formula, theory, remark, work of adhesion (at most twice the metal's surface energy) [J/m²]
Ag(001)/MgF₂(100) stack, ML-r²SCAN+rVV10, this method failed a lab check, 0.338
K(110)/SrMoO₄(001) stack, ML-r²SCAN+rVV10, this method failed a lab check, 0.250
Ag(111)/MgF₂(110) stack, ML-r²SCAN+rVV10, this method failed a lab check, 0.475
Bi(0001)/Sc₂Si₂O₇(110) stack, ML-r²SCAN+rVV10, this method failed a lab check, 0.296
Rh(111)/WB(110) stack, ML-r²SCAN+rVV10, this method failed a lab check, 4.63
Ag(001)/Li₃PO₄(010) stack, ML-r²SCAN+rVV10, this method failed a lab check, 0.485
Os(0001)/Ta-terminated Ta₂AlC(0001) stack, ML-r²SCAN+rVV10, this method failed a lab check, 6.3
CuAu(101)/CdF₂(110) stack, ML-r²SCAN+rVV10, this method failed a lab check, 0.95
Ba(110) on Hf-ended HfB2(0001) (aluminium diboride structure), ML-r²SCAN+rVV10, this method failed a lab check, 0.80
NiAl(110) on Sn-ended CaSnO3(010) (orthorhombic perovskite structure), ML-r²SCAN+rVV10, this method failed a lab check, 2.04
Mo(110)/TiSi(001) stack, ML-r²SCAN+rVV10, this method failed a lab check, 4.13
NiAl(110)/Mo₂C(110) stack, ML-r²SCAN+rVV10, this method failed a lab check, 3.52
Au(001) on MgF2(101) (rutile structure), ML-r²SCAN+rVV10, this method failed a lab check, 0.437
Sb(0001)/IrSi(011) stack, ML-r²SCAN+rVV10, this method failed a lab check, 0.60
Pt(001)/LaB₆(111) stack, ML-r²SCAN+rVV10, this method failed a lab check, 3.38
Sr(001)/Si-terminated Mo₅Si₃(110) stack, ML-r²SCAN+rVV10, this method failed a lab check, 0.82
Al(001) on SrO(001) (rock salt structure), ML-r²SCAN+rVV10, this method failed a lab check, 0.92
Ag(001)/Sn-terminated CaSnO₃(010) stack, ML-r²SCAN+rVV10, this method failed a lab check, 1.27
Ir(111)/TaSi₂(0001) stack, ML-r²SCAN+rVV10, this method failed a lab check, 5.6
Pt(111)/S-terminated Ti₂SC(0001) stack, ML-r²SCAN+rVV10, this method failed a lab check, 1.95
CuZn(110)/RuB₂(110) stack, ML-r²SCAN+rVV10, this method failed a lab check, 3.23
Pt(111)/Li₂SiO₃(100) stack, ML-r²SCAN+rVV10, this method failed a lab check, 0.62
Pb(001)/Ta₂O₅(111) stack, ML-r²SCAN+rVV10, this method failed a lab check, 0.388
Pd(111)/N-terminated Ti₃AlN(001) stack, ML-r²SCAN+rVV10, this method failed a lab check, 3.84